Estimated by a model fitted to DFT

{"formula": "Fm-3m CoSi2(111) on Immm Ti3B4(001)", "xc": "estimated r2SCAN+rVV10", "work of separation [J/m²]": 3.72}
{"formula": "hexagonal Ti2GaC(0001)/hexagonal Hf5Al3N(0001) interface", "xc": "estimated r2SCAN+rVV10", "work of separation [J/m²]": 4.1}
{"formula": "P-3m1 TiSe2(0001) on F-43m SiC(111)A", "xc": "estimated r2SCAN+rVV10", "remark": "this method failed a lab check: work of separation", "work of separation [J/m²]": 1.34}
{"formula": "Fm-3m ScSb(100) on I-43d Y2C3(100)", "xc": "estimated r2SCAN+rVV10", "work of separation [J/m²]": 1.61}
{"formula": "platinum(001) in contact with lithium tantalate (11−20)", "xc": "estimated r2SCAN+rVV10", "remark": "this method failed a lab check: a work of adhesion's change between two substrates", "work of separation [J/m²]": 1.22}
{"formula": "orthorhombic Fe3Al2Si4(010)/cubic V3Sb(110) interface", "xc": "estimated r2SCAN+rVV10", "work of separation [J/m²]": 5.11}
{"formula": "calcium(001) in contact with Sr-terminated strontium molybdate(IV) (001)", "xc": "estimated r2SCAN+rVV10", "remark": "this method has passed no lab check, and failed one on pairs that react", "work of separation [J/m²]": 0.75}
{"formula": "Pm-3m HoHg(100) on Im-3m Cr(100)", "xc": "estimated r2SCAN+rVV10", "work of separation [J/m²]": 2.56}
{"formula": "cubic vanadium(110)/tetragonal Pd4Se(100) interface", "xc": "estimated r2SCAN+rVV10", "work of separation [J/m²]": 4.87}
{"formula": "hexagonal titanium aluminum carbide 312 (0001)/cubic radium(110) interface", "xc": "estimated r2SCAN+rVV10", "work of separation [J/m²]": 1.39}
{"formula": "hexagonal niobium diboride (10-11)/rhombohedral neodymium aluminate (11-20) interface", "xc": "estimated r2SCAN+rVV10", "remark": "this method failed a lab check: work of separation", "work of separation [J/m²]": 1.51}
{"formula": "cubic scandium monosulfide (100)/cubic cadmium oxide (100) interface", "xc": "estimated r2SCAN+rVV10", "remark": "this method failed a lab check: work of separation", "work of separation [J/m²]": 2.23}
{"formula": "P63/mmc Ti3Al(0001) on I-4 Ti3Ge(101)", "xc": "estimated r2SCAN+rVV10", "work of separation [J/m²]": 3.79}
{"formula": "P-3m1 CaZn2P2(0001) on P-421m BaS3(101)", "xc": "estimated r2SCAN+rVV10", "work of separation [J/m²]": 0.51}
{"formula": "cubic tantalum carbide (100)/hexagonal beryllium(0001) interface", "xc": "estimated r2SCAN+rVV10", "work of separation [J/m²]": 2.02}
{"formula": "cubic ZrRh3(110)/monoclinic xenon tetrafluoride (10-2) interface", "xc": "estimated r2SCAN+rVV10", "remark": "this method failed a lab check: work of separation", "work of separation [J/m²]": 6.74}
{"formula": "cubic gold(111)/rhombohedral nickel bromide (0001) interface", "xc": "estimated r2SCAN+rVV10", "remark": "this method failed a lab check: work of separation", "work of separation [J/m²]": 0.46}
{"formula": "orthorhombic copper germanium telluride (010)/tetragonal copper zinc germanium sulfide (110) interface", "xc": "estimated r2SCAN+rVV10", "remark": "this method failed a lab check: work of separation", "work of separation [J/m²]": 0.69}
{"formula": "tetragonal tungsten disilicide (001)/rhombohedral bismuth telluride (0001) interface", "xc": "estimated r2SCAN+rVV10", "remark": "this method failed a lab check: work of separation", "work of separation [J/m²]": 0.66}
{"formula": "hexagonal osmium(0001)/orthorhombic silver sulfate (111) interface", "xc": "estimated r2SCAN+rVV10", "remark": "this method failed a lab check: work of separation", "work of separation [J/m²]": 1.52}
{"formula": "titanium aluminide (101) in contact with sodium chloride (001)", "xc": "estimated r2SCAN+rVV10", "remark": "this method failed a lab check: a work of adhesion's change between two substrates", "work of separation [J/m²]": 0.35}
{"formula": "orthorhombic Ti3B4(001)/tetragonal Nb3B2(110) interface", "xc": "estimated r2SCAN+rVV10", "work of separation [J/m²]": 4.23}
{"formula": "cubic PdGa(110)/hexagonal PtSn(10-10) interface", "xc": "estimated r2SCAN+rVV10", "work of separation [J/m²]": 2.38}
{"formula": "monoclinic molybdenum ditelluride (001)/hexagonal NdGa2(0001) interface", "xc": "estimated r2SCAN+rVV10", "work of separation [J/m²]": 1.7}
{"formula": "hexagonal AuSn(0001)/rhombohedral ferric oxide (01-12) interface", "xc": "estimated r2SCAN+rVV10", "remark": "this method failed a lab check: work of separation", "work of separation [J/m²]": 1.05}
{"formula": "indium(101) in contact with baddeleyite-structured hafnium oxide (111)", "xc": "estimated r2SCAN+rVV10", "remark": "this method failed a lab check: a work of adhesion's change between two substrates", "work of separation [J/m²]": 0.55}
{"formula": "hexagonal cadmium sulfide (10-10)/tetragonal cadmium diarsenide (100) interface", "xc": "estimated r2SCAN+rVV10", "work of separation [J/m²]": 0.59}
{"formula": "cubic nickel disilicide (110)/cubic tin telluride (110) interface", "xc": "estimated r2SCAN+rVV10", "remark": "this method failed a lab check: work of separation", "work of separation [J/m²]": 0.84}
{"formula": "sodium(110) in contact with molybdenum monoboride (110)", "xc": "estimated r2SCAN+rVV10", "remark": "this method has passed no lab check, and failed one on pairs that react", "work of separation [J/m²]": 1.53}
{"formula": "cubic boron phosphide (110)/cubic calcium selenide (100) interface", "xc": "estimated r2SCAN+rVV10", "work of separation [J/m²]": 0.35}
{"formula": "orthorhombic Zn2PN3(100)/hafnium oxide (011) [Pbca] interface", "xc": "estimated r2SCAN+rVV10", "work of separation [J/m²]": 1.6}
{"formula": "rhombohedral bismuth(01-12)/orthorhombic barium hydride (100) interface", "xc": "estimated r2SCAN+rVV10", "remark": "this method failed a lab check: work of separation", "work of separation [J/m²]": 0.61}